# Machine-learning estimates for real and hypothetical materials

[ML-r2SCAN+rVV10] CsRbNaAs in P-3m1, at 300 K: isotopically pure lattice thermal conductivity = 0.72 W m⁻¹ K⁻¹
[ML-r2SCAN with HSE06 band edges] Sr5Si3 on 6H-SiC(0001) (remark: this method failed a lab check): Schottky barrier height for electrons = 0.80 eV
[ML-DFT (r2SCAN)] tetragonal CaRhRuSi2 in P4/nmm, #129: formation energy per atom = -0.86 eV atom⁻¹
[ML-r2SCAN+rVV10] amorphous AsTeSe (atomic ratio As:Te:Se = 26:57:17) (remark: a learned potential made the glass): ΔEf = 0.09 eV atom⁻¹
[ML-r2SCAN with HSE06 band edges] rhombohedral YBiO3 in R3c, #161, Zr at the Y position, at the defect's most favorable μ limit (remark: further charges may be stable): formation energy ΔEf with the Fermi level at the center of the bandgap = 0.24 eV
[ML-r2SCAN+rVV10 with HSE06 band edges] Cmcm CrB(111) on Cm B4C(010) (remark: this method failed a lab check): Schottky barrier height for electrons = 2.29 eV
[ML-DFT (r2SCAN)] Ca3InC in Pm-3m, (211) surface: vacuum work function = 2.65 eV
[ML-hybrid DFT (HSE06)] tetragonal Cu2BeSiS4 in I-42m, #121, Mg at the Cu position (remark: further charges may be stable): E(0/+1) - E_VBM = 2.42 eV
[ML-r2SCAN+rVV10] Li(110)/ScVO4(101) interface (remark: this method failed a lab check): work of separation W_sep = 1.88 J/m^2
[ML-DFT (r2SCAN)] tetragonal Pt3AgSn6 in I4/mmm, #139: plasma energy = 4.59 eV
[ML-DFT (r2SCAN)] rhombohedral Ba7CaAl12GeO24(11-20) surface in R3m, #160: E_surf = 1.15 J/m^2
[ML-r2SCAN, quasi-harmonic to first order] rhombohedral MgZrO3 in R3c, #161: r²SCAN orientation-averaged coefficient of linear thermal expansion at 300 K = 7.5 10⁻⁶/K
[ML-DFT (r2SCAN)] orthorhombic Cd2InPO2(010) surface in Imm2, #44: IP = 5.23 eV
[ML-hybrid DFT (HSE06)] triclinic C17H17BrO4(100) surface in P1, #1, from the bulk band edges: IP = 5.99 eV
[ML-HSE06+SOC] Zn0.875Cd0.125Se/GaAs on Zn0.875Cd0.125Se(001) (remark: this method failed a lab check): valence band offset of the first layer with respect to the second layer = -0.90 eV
[ML-r2SCAN+rVV10] amorphous GeAsSe (atomic ratio Ge:As:Se = 44:20:36) (remark: a learned potential made the glass): E = 34.0 GPa
[ML-r2SCAN+rVV10 with HSE06 band edges] P63/mmc Hf(0001) on P4/nmm LaOCl(001) (remark: this method failed a lab check): Schottky barrier height for electrons = 1.14 eV
[ML-DFT (r2SCAN)] fcc Pt, dilute Cu impurity: solution energy referenced to the solute's elemental chemical potential = -0.45 eV
[ML-r2SCAN+rVV10 with HSE06 band edges] ZnGa2O4(100)/Si(100), lattice match 4: valence band offset of the film with respect to the substrate = -3.43 eV
[an ML model of a dielectric-dependent hybrid+SOC] β-AlGaO3/β-Al0.75In0.25GaO3, strained to β-Al0.5In0.5GaO3 (−201) (remark: this method failed a lab check): conduction band offset of the second layer with respect to the first layer = -0.23 eV
[ML-DFT (r2SCAN)] tetragonal La2ZrPt4Sb3 in P-4m2, #115: estimated Eg = 0.00 eV
[ML-DFT (r2SCAN)] tetragonal Sr2CaRh4Sb3 in P-4m2, #115: estimated Eg = 0.00 eV
[ML-r2SCAN+rVV10] Sr2Al2SeS4 in P-3m1, (0001) surface: IP = 5.16 eV
[ML-r2SCAN+U] Sr3Eu2MoO9 in P-3m1: CBM effective mass = 7.7 m_e